Estimates, from a fitted model

For each compound: ML-estimated heat of formation [eV/atom]; ML-estimated rigidity modulus [GPa]; ML-estimated average atomic volume [Å³]
CeGeO4: -2.8 64 12.7
hafnium selenide Hf3Se4: -1.4 43.9 22
GeAs3H6Cl3O5: -0.9 9.0 15.3
O4S5: -0.76 6.0 20
GeMo2: -0.16 104 15.0
intermetallic Be12Co: -0.09 123 8.2
intermetallic SrMg0.6Ga1.4: -0.41 26.3 27
intermetallic Mn3Ti: -0.23 77 13.0
barium platinum fluoride BaPtF6: -2.6 19.1 14.4
CaSeO3: -2.1 33.8 14.2
intermetallic Ir0.11Ru0.89: -0.01 197 13.7
iron vanadium oxide Fe2V2O7: -2.1 57 11.5
IrAs4: -0.45 87 18.7
Al3P5: -0.56 56 18.0
lithium nickel nitride LiNiN: -0.27 42.7 11.6
ReO4: -1.4 10.5 15.7
sodium lanthanum chloride NaLaCl4: -2.6 11.7 26
GaBr2: -1.1 6.5 32
TcCI: 0.25 19.0 23
Ag2ZnGeS4: -0.49 20.4 21
calcium cadmium nitride Ca2CdN2: -0.68 46.8 17.1
Zr6Si5 (Ibam): -1.0 93 17.9
BeSiSnP2O10: -2.6 49.2 12.1
intermetallic TiMn2Ir: -0.45 84 13.8
Cs2F6LaLi: -3.6 18.1 18.1
intermetallic LaAl0.3Ni4.7: -0.29 59 14.5
In2Ga(TaO4)3: -2.7 81 11.6
copper palladium chloride CuPd2Cl6: -0.69 8.5 23
K2SnCl4: -1.8 8.0 30
NH4Ga(TeO4)2: -1.1 19.5 11.5
HoSbCl8: -1.5 6.3 30
nickel titanium phosphide Ni3Ti2P (P6_3/mmc, No. 194): -0.77 95 12.3